Formula & Space group & Method & Result \\
\hline
Ba$_{3}$Sc$_{9}$Co$_{4}$Ag$_{8}$ & C2/c & ML-DFT-r2SCAN & ε$_{2}$^inter(1.5 eV) 21.2 \\
FrCrSnCl$_{6}$ & P312 & ML-r²SCAN+U+rVV10 & in-plane electron effective mass m*$_{ab}$ 15.3 mₑ \\